README: all listed values are machine-learned estimates of what the stated method would give and should not be cited as calculations or measurements. Some random noise has been added.

System: the Cr(110)/TiB(101) stack with 5.8 atoms/nm² of H between the layers (remark: not checked against measurements); functional: ML-r²SCAN; film-substrate work of separation (including relaxation, with the impurity remaining on the surface where it is more stable): 3.4 J m-2.
Here the relaxed work of separation (impurity left on the energetically preferred surface) for Bi(0001) on Sc-ended ScB₂(0001) with P at a dose of 7.2e14 cm^-2 where the two meet (remark: not checked against measurements) is given by ML-r²SCAN as 0.3 J m-2.
We consider the Sn(100)/ZnAl₂O₄(001) interface after the addition of H impurities at 2.3e14 cm⁻² (remark: this method failed a lab check: a work of adhesion's change between two substrates), for which the ML-r2SCAN+rVV10 relaxed work of adhesion is 0.5 J m-2.
We report the ML-r²SCAN work of separation for NiAl(110) bonded to Ta₂C(011̄1) with C at a dose of 1.4e15 cm^-2 in between (remark: not checked against measurements) as about 2.3 J m-2.
Evaluating the work of separation for an overlayer of Au(111) on RuO₂(100) with 8.2 O atoms per square nanometre at the buried interface (remark: not checked against measurements) with ML-r²SCAN gives about 0.8 J m-2.
Note on the Nb(110)/TiN(110) boundary decorated with P at a coverage of 3/4 ML (remark: not checked against measurements): work of separation (relaxed separated slabs minus the joined interface, per unit area, with the impurity on its preferred side) with ML-r²SCAN is 1.70 J m-2.
The ML-r²SCAN functional places the work of separation (relaxed, with the impurity staying on whichever surface gives the lower energy) for the RuAl(110)/NbB(111) interface after the addition of S at an areal density of 11.3 nm^-2 (remark: not checked against measurements) at about 1.3 J m-2.
At the ML-r²SCAN level, the work of separation for Ta(110) on AlN(112̄0) with 13.1 atoms/nm² of S between them (remark: not checked against measurements) is 0.4 J m-2.
Modelling Bi(0001) on Pd₂Si(101̄1) with Cl at a dose of 7.0e14 cm^-2 where the two meet (remark: this method has passed no lab check, and failed one on pairs that react) with ML-r2SCAN+rVV10, one finds that the work of separation after relaxation is 0.34 J m-2.
The short answer is that the ML-r2SCAN+rVV10 work of separation (relaxed separated slabs minus the joined interface, per unit area, with the impurity on its preferred side) for CoSi(110) covered first with 9.2e14 S atoms per square centimetre and then with CuZn(110) (remark: this method has passed no lab check, and failed one on pairs that react) is 1.3 J m-2.
For the impurity-modified work of separation of an overlayer of Hf(0001) on Mo-ended Mo₃Si(110) with 9.9 atoms of Cl per square nanometre at the buried interface (remark: this method has passed no lab check, and failed one on pairs that react), ML-r2SCAN+rVV10 yields about 0.8 J m-2.
[ML-r²SCAN] The relaxed adhesion energy (work per area to split the interface, minimized over which surface keeps the impurity) for the Ru(0001)/rutile-structured TiO₂(110) junction incorporating C at a coverage of 0.83 ML (remark: not checked against measurements) is 1.13 J m-2.
For the Sn(100)/LiF(001) stack with a sheet density of 5.6e14 H atoms per cm² between the layers (remark: this method failed a lab check: a work of adhesion's change between two substrates), we find the ML-r2SCAN+rVV10 work of separation after relaxation to be 0.5 J m-2.
Going by ML-r2SCAN+rVV10, the relaxed separation work (lower of the values for leaving the impurity on the film or on the substrate) for the Cr(110)/TiN(110) junction incorporating 2.6 atoms of N per square nanometre (remark: this method has passed no lab check, and failed one on pairs that react) should be 3.1 J m-2.
